Estimates, from a fitted model

compound | ML-estimated band-gap energy [eV]
Ce0.03K1.22Bi7.25Cd3.5O15 | 2.7
Pr3CoO7 | 1.4
Al2SiPbSe6 | 2.3
Bi2PbSe0.12S3.88 | 1.0
Bi2Br2SO11 | 3.9
Ca2RhTaO6 | 2.2
NaPr2SbO6 (space group P21/c) | 4.0
LiIn5Te8 | 1.1